Estimated by a model fitted to DFT

When orthorhombic PtSi (101) deposited on tetragonal MgGeP2 (110) is calculated with estimated r²SCAN+rVV10 (remark: this method failed a lab check: work of separation), the work of separation (WoS) is 1.85 J m-2.
We ran estimated r²SCAN+rVV10 on trigonal SiO2 (01-11) deposited on trigonal GeO2 (01-11) and found that its work of separation (WoS) is 2.82 J m-2.